Machine-learning estimates, not calculations

tetragonal CuAl2 (110)/rhombohedral IrF3 (0001) was studied in surrogate r2SCAN+rVV10 (remark: this method failed a lab check: work of separation), where its work of separation W_sep equals 4.8 J/m². orthorhombic ZrGe (001)/tetragonal ZrH2 (101) was studied in surrogate r2SCAN+rVV10, where its work of separation W_sep equals 1.9 J/m². cubic RuSe2 (100)/orthorhombic LaInO3 (100) was studied in surrogate r2SCAN+rVV10, where its work of separation W_sep equals 0.8 J/m². Within surrogate r2SCAN+rVV10, monoclinic MoTe2 (001)/orthorhombic NiB (010) is found to have a work of separation W_sep of 0.8 J/m². Within surrogate r2SCAN+rVV10, hexagonal Tm (10-10)/hexagonal Ti2AlC (0001) is found to have a work of separation W_sep of 3 J/m². Within surrogate r2SCAN+rVV10, P-6m2 ZrTe(11-20) on Fm-3m KBr(100) (remark: this method failed a lab check: work of separation) is found to have a work of separation W_sep of 0.3 J/m². Fddd Sc2Se3(001) on Cmc21 ZrGeTe4(010) was studied in surrogate r2SCAN+rVV10, where its work of separation W_sep equals 0.3 J/m². Within surrogate r2SCAN+rVV10, F-43m GaSb(100) on Ima2 Sr2In2O5(100) is found to have a work of separation W_sep of 3 J/m². cubic Bi2Ru2O7 (111)/tetragonal CoPt (101) was studied in surrogate r2SCAN+rVV10, where its work of separation W_sep equals 1.8 J/m². Within surrogate r2SCAN+rVV10, the TiAl (101)/CaTiO3 (001) interface (remark: this method failed a lab check: a work of adhesion's change between two substrates) is found to have a work of separation W_sep of 1.9 J/m². Pm-3m FeCo(110) on I4/mcm Cr5B3(001) was studied in surrogate r2SCAN+rVV10, where its work of separation W_sep equals 5.6 J/m². tetragonal NbPd3 (101)/orthorhombic ZrSi2 (021) was studied in surrogate r2SCAN+rVV10, where its work of separation W_sep equals 3.9 J/m². Within surrogate r2SCAN+rVV10, Pm-3m TaIr3(110) on F-43m GaSb(110) (remark: this method failed a lab check: work of separation) is found to have a work of separation W_sep of 3.1 J/m². Within surrogate r2SCAN+rVV10, hexagonal Zr (0001)/cubic YB6 (110) is found to have a work of separation W_sep of 4.3 J/m². Within surrogate r2SCAN+rVV10, Pm-3m TbHg(100) on Pnma Ca3SiO(001) (remark: this method failed a lab check: work of separation) is found to have a work of separation W_sep of 1.6 J/m². Within surrogate r2SCAN+rVV10, monoclinic CuAl (11-2)/hexagonal Tm (0001) is found to have a work of separation W_sep of 3.1 J/m². Within surrogate r2SCAN+rVV10, cubic Li (111)/cubic Na (110) is found to have a work of separation W_sep of 0.6 J/m². Within surrogate r2SCAN+rVV10, tetragonal TiAl3 (101)/cubic ThN (100) is found to have a work of separation W_sep of 2.3 J/m². Within surrogate r2SCAN+rVV10, hexagonal Ti2GaN (0001)/orthorhombic AgCu2PS4 (010) (remark: this method failed a lab check: work of separation) is found to have a work of separation W_sep of 3.5 J/m². Within surrogate r2SCAN+rVV10, cubic Nb3Sn (100)/cubic ZrW2 (110) is found to have a work of separation W_sep of 4.7 J/m². Within surrogate r2SCAN+rVV10, tetragonal FePt (001)/TiO2 (101) (I4_1/amd) (remark: this method failed a lab check: work of separation) is found to have a work of separation W_sep of 1.8 J/m². P4/mbm Hf3Si2(100) on P-421c Pd4Se(100) was studied in surrogate r2SCAN+rVV10, where its work of separation W_sep equals 5.2 J/m². Within surrogate r2SCAN+rVV10, cubic SrTe (100)/cubic AlSb (110) is found to have a work of separation W_sep of 0.3 J/m². cubic Yb (111)/monoclinic TaAs2 (20-1) was studied in surrogate r2SCAN+rVV10, where its work of separation W_sep equals 2.3 J/m². Within surrogate r2SCAN+rVV10, monoclinic HgCdO2 (11-1)/orthorhombic Cs2P3 (001) is found to have a work of separation W_sep of 0.5 J/m². hexagonal Zr (10-10)/tetragonal NbAs (001) was studied in surrogate r2SCAN+rVV10, where its work of separation W_sep equals 4.3 J/m². Within surrogate r2SCAN+rVV10, Pm-3m ZrIr3(100) on I4/mmm VNi3(001) is found to have a work of separation W_sep of 6.2 J/m². rhombohedral MoB2 (01-12)/hexagonal Ti2GaC (0001) was studied in surrogate r2SCAN+rVV10, where its work of separation W_sep equals 4.3 J/m². Within surrogate r2SCAN+rVV10, Pb(111) on B-ended Mo2B(001) (CuAl2 structure) (remark: this method has passed no lab check, and failed one on pairs that react) is found to have a work of separation W_sep of 1.6 J/m². cubic ScF3 (110)/orthorhombic Ba3P4 (010) was studied in surrogate r2SCAN+rVV10, where its work of separation W_sep equals 0.9 J/m². Within surrogate r2SCAN+rVV10, SnSe (100) (Pnma)/hexagonal CdS (10-10) is found to have a work of separation W_sep of 0.4 J/m². tetragonal CuAl2 (101)/cubic Ir (100) was studied in surrogate r2SCAN+rVV10, where its work of separation W_sep equals 5.3 J/m².